tetragonal Al2 Pd2 Se5 (space group I4₁/acd, #142) was studied in ML-r2SCAN+rVV10, where its cohesive energy equals 4.01 eV/atom.
orthorhombic K14 N2 P2 Sc5 (space group Fmm2, #42) was studied in ML-r2SCAN, where its cohesive energy equals 2.64 eV/atom.
trigonal Ca9 S6 Sb2 (space group P3̄1m, #162) was studied in ML-r2SCAN+rVV10, where its cohesive energy equals 4.56 eV/atom.
trigonal Ag1 As4 Co1 Hg3 Te1 (space group P3m1, #156) was studied in ML-r2SCAN+rVV10, where its cohesive energy equals 2.43 eV/atom.